Estimates for ideal, clean interfaces

1. tantalum phosphide (001) [I4₁md] on a rubidium fluoride (100) [Fm3̄m] substrate: ML-estimated r2SCAN+rVV10 (remark: this method failed a lab check: work of separation) W_sep 0.73 J/m^2
2. tungsten (110) [Im3̄m] on a lanthanum rhodate (100) [Pnma] substrate: ML-estimated r2SCAN+rVV10 (remark: this method failed a lab check: work of separation) W_sep 4.41 J/m^2
3. TiGa₃ (001) [I4/mmm] on a lanthanum aluminate (011̄2) [R3̄c] substrate: ML-estimated r2SCAN+rVV10 (remark: this method failed a lab check: work of separation) W_sep 1.74 J/m^2
4. AgMg (110) on a zinc oxide (101̄0) substrate: ML-estimated r2SCAN+rVV10 (remark: this method failed a lab check: a work of adhesion's change between two substrates) W_sep 1.43 J/m^2
5. vanadium (110) on a Ti-terminated titanium silicon carbide (0001) substrate: ML-estimated r2SCAN+rVV10 (remark: this method has passed no lab check, and failed one on pairs that react) W_sep 4.43 J/m^2
6. zirconium diboride (112̄0) [P6/mmm] on a HoTl (110) [Pm3̄m] substrate: ML-estimated r2SCAN+rVV10 W_sep 2.88 J/m^2
7. Nb₂Se (001) [C2/m] on a RbPrSe₂ (101̄1) [R3̄m] substrate: ML-estimated r2SCAN+rVV10 (remark: this method failed a lab check: work of separation) W_sep 0.46 J/m^2
8. lanthanum aluminate (112̄0) [R3̄c] on a BaSiN₂ (010) [Cmce] substrate: ML-estimated r2SCAN+rVV10 W_sep 0.72 J/m^2
9. titanium disilicide (111) [Fddd] on a lanthanum oxychloride (001) [P4/nmm] substrate: ML-estimated r2SCAN+rVV10 (remark: this method failed a lab check: work of separation) W_sep 0.27 J/m^2
10. Gd₃BiO₃ (100) [C2/m] on a zinc sulfide (100) [F4̄3m] substrate: ML-estimated r2SCAN+rVV10 W_sep 1.14 J/m^2
11. YGe₃ (010) [Cmcm] on a SrGa₄ (112) [I4/mmm] substrate: ML-estimated r2SCAN+rVV10 W_sep 1.62 J/m^2
12. magnesium diboride (101̄1) [P6/mmm] on a Mg₃NF₃ (100) [Pm3̄m] substrate: ML-estimated r2SCAN+rVV10 (remark: this method failed a lab check: work of separation) W_sep 1.01 J/m^2
13. Li₂CeN₂ (0001) [P3̄m1] on a lithium chloride (100) [Fm3̄m] substrate: ML-estimated r2SCAN+rVV10 W_sep 0.32 J/m^2
14. rhodium (111) on a corundum-structured gallium oxide (112̄0) substrate: ML-estimated r2SCAN+rVV10 (remark: this method failed a lab check: a work of adhesion's change between two substrates) W_sep 1.75 J/m^2
15. niobium-germanium (100) [Pm3̄n] on a ZrPtGe (101) [Pnma] substrate: ML-estimated r2SCAN+rVV10 W_sep 3.72 J/m^2
16. dimolybdenum nitride (101) [I4₁/amd] on a ZrPtGe (001) [Pnma] substrate: ML-estimated r2SCAN+rVV10 W_sep 4.08 J/m^2